Mg10(O2)(PO4)6 (P1)
functional: ML-DD-r2SCANH
excess of the smallest direct bandgap over the fundamental bandgap at the DD-r2SCANH level: 0.03 eV

LaAg3Se3 (R-3)
functional: ML-DD-r2SCANH with spin-orbit coupling
excess of the smallest direct bandgap over the fundamental bandgap at the DD-r2SCANH level: 0.00 eV

Ti3Zr7O20 (Cmmm)
functional: ML-DD-r2SCANH with spin-orbit coupling
excess of the smallest direct bandgap over the fundamental bandgap at the DD-r2SCANH level: 0.03 eV

Mn3Nb3Cu3O11 (P2/c)
functional: ML-DD-r2SCANH with spin-orbit coupling
excess of the smallest direct bandgap over the fundamental bandgap at the DD-r2SCANH level: 0.04 eV

Pd2In2SiS6 (Cc)
functional: ML-DD-r2SCANH with spin-orbit coupling
excess of the smallest direct bandgap over the fundamental bandgap at the DD-r2SCANH level: 0.07 eV

Ba3(AsSe4)(AsO4) (P-1)
functional: ML-DD-r2SCANH with spin-orbit coupling
excess of the smallest direct bandgap over the fundamental bandgap at the DD-r2SCANH level: 0.03 eV

PbGa2O5 (Cmcm)
functional: ML-DD-r2SCANH with spin-orbit coupling
excess of the smallest direct bandgap over the fundamental bandgap at the DD-r2SCANH level: 0.19 eV

Y3VO7 (C2221)
functional: ML-DD-r2SCANH with spin-orbit coupling
excess of the smallest direct bandgap over the fundamental bandgap at the DD-r2SCANH level: 0.14 eV

potassium metaarsenate (P-31m)
functional: ML-DD-r2SCANH with spin-orbit coupling
excess of the smallest direct bandgap over the fundamental bandgap at the DD-r2SCANH level: 0.25 eV

Lu2ZrO5 (Cmc21)
functional: ML-DD-r2SCANH with spin-orbit coupling
excess of the smallest direct bandgap over the fundamental bandgap at the DD-r2SCANH level: 0.09 eV

potassium germyl (C2/c)
functional: ML-DD-r2SCANH with spin-orbit coupling
excess of the smallest direct bandgap over the fundamental bandgap at the DD-r2SCANH level: 0.09 eV

AgHf2(AsO4)3 (R-3c)
functional: ML-DD-r2SCANH with spin-orbit coupling
excess of the smallest direct bandgap over the fundamental bandgap at the DD-r2SCANH level: 0.01 eV

ZnPd2O5 (Cmcm)
functional: ML-DD-r2SCANH with spin-orbit coupling
excess of the smallest direct bandgap over the fundamental bandgap at the DD-r2SCANH level: 0.14 eV

CaGeO(TeO3)2 (Ama2)
functional: ML-DD-r2SCANH with spin-orbit coupling
excess of the smallest direct bandgap over the fundamental bandgap at the DD-r2SCANH level: 0.11 eV

CdAsN (I212121)
functional: ML-DD-r2SCANH with spin-orbit coupling
excess of the smallest direct bandgap over the fundamental bandgap at the DD-r2SCANH level: 0.60 eV

K2CsInP2 (Ibam)
functional: ML-DD-r2SCANH with spin-orbit coupling
excess of the smallest direct bandgap over the fundamental bandgap at the DD-r2SCANH level: 0.02 eV

Sr3ZnTe4 (P3m1)
functional: ML-DD-r2SCANH with spin-orbit coupling
excess of the smallest direct bandgap over the fundamental bandgap at the DD-r2SCANH level: 0.01 eV

Mg4Zn8S3N8O (P-1)
functional: ML-DD-r2SCANH with spin-orbit coupling
excess of the smallest direct bandgap over the fundamental bandgap at the DD-r2SCANH level: 0.02 eV

Na4Pr2Te3S4 (P2)
functional: ML-DD-r2SCANH
remark: 4f levels left out
excess of the smallest direct bandgap over the fundamental bandgap at the DD-r2SCANH level: 0.30 eV

Ba2C3 (P213)
functional: ML-DD-r2SCANH with spin-orbit coupling
excess of the smallest direct bandgap over the fundamental bandgap at the DD-r2SCANH level: 0.04 eV

LiCdMgYS4 (I-4)
functional: ML-DD-r2SCANH with spin-orbit coupling
excess of the smallest direct bandgap over the fundamental bandgap at the DD-r2SCANH level: 0.02 eV

Ra2ZnSeO6 (P63mc)
functional: ML-DD-r2SCANH with spin-orbit coupling
excess of the smallest direct bandgap over the fundamental bandgap at the DD-r2SCANH level: 0.00 eV

Ag3SbTe2S2 (C2)
functional: ML-DD-r2SCANH with spin-orbit coupling
excess of the smallest direct bandgap over the fundamental bandgap at the DD-r2SCANH level: 0.02 eV

Y7In7GeS23 (P42/nbc)
functional: ML-DD-r2SCANH with spin-orbit coupling
excess of the smallest direct bandgap over the fundamental bandgap at the DD-r2SCANH level: 0.00 eV

Cs3K3Te2P2F12 (P4/mbm)
functional: ML-DD-r2SCANH with spin-orbit coupling
excess of the smallest direct bandgap over the fundamental bandgap at the DD-r2SCANH level: 0.00 eV

Cs2PdSi (Pna21)
functional: ML-DD-r2SCANH with spin-orbit coupling
excess of the smallest direct bandgap over the fundamental bandgap at the DD-r2SCANH level: 0.06 eV

Rb2KScH6 (Fm-3m)
functional: ML-DD-r2SCANH with spin-orbit coupling
excess of the smallest direct bandgap over the fundamental bandgap at the DD-r2SCANH level: 0.03 eV

NaAlC (F-43m)
functional: ML-DD-r2SCANH
excess of the smallest direct bandgap over the fundamental bandgap at the DD-r2SCANH level: 0.77 eV

Be2Si2As3Bi (C2)
functional: ML-DD-r2SCANH with spin-orbit coupling
excess of the smallest direct bandgap over the fundamental bandgap at the DD-r2SCANH level: 0.07 eV

Cs3Rb3In4Ga2Te12 (P-1)
functional: ML-DD-r2SCANH with spin-orbit coupling
excess of the smallest direct bandgap over the fundamental bandgap at the DD-r2SCANH level: 0.02 eV

Cu3VS4 (P-43m)
functional: ML-DD-r2SCANH with spin-orbit coupling
excess of the smallest direct bandgap over the fundamental bandgap at the DD-r2SCANH level: 0.39 eV

RbNb3O8 (P21/m)
functional: ML-DD-r2SCANH with spin-orbit coupling
excess of the smallest direct bandgap over the fundamental bandgap at the DD-r2SCANH level: 0.05 eV